a film of crystalline ZrWC2 on Al2O3 was studied in ML-r²SCAN (remark: a learned potential made the glass; this method failed a lab check), where its WF_eff equals 3.85 eV. bilayer LuHCl was studied in ML-r²SCAN+rVV10 (remark: this method failed a lab check), where its ideal work of separation equals 0.236 J m-2. Within ML-r²SCAN with HSE06 band edges, V3B2 on Si(111), with segregated S (remark: this method failed a lab check) is found to have a Schottky barrier to the conduction band of 0.47 eV. Within ML-r²SCAN+rVV10 with HSE06 band edges, the tetragonal Sn (100)/cubic CaSe (100) interface (remark: this method failed a lab check) is found to have a Schottky barrier to the conduction band of 1.37 eV.